Estimated by a model fitted to DFT

fcc Cu (110)/monoclinic As<sub>2</sub>Te<sub>3</sub> (100) junction by ML-estimated r2SCAN+rVV10 (remark: this method failed a lab check: work of separation) => work of separation 1.1 J/m²